ML estimates for materials that may not exist (not first-principles results):

ML-r2SCAN+rVV10 with HSE06 band edges run on MoTe2 monolayer/1T-TaSe2 interface (remark: this method failed a lab check) finished: electron injection barrier = 1.08 eV